Sr3GaHO4 (I4/mcm), (100) surface, from the bulk band edges | ML-hybrid DFT (HSE06) | ionization potential (IP) 3.91 eV